Compound & Symmetry & Method & Result \\
\hline
LuHfC$_2$ & R$\bar{3}$m, rhombohedral & ML-r2SCAN & intrinsic resistivity at 300 K 11.3 micro-ohm cm \\
WPdTe$_2$C$_2$ (1 1 0) surface & Pmn2$_1$, orthorhombic & ML-r2SCAN & work function φ 4.60 eV \\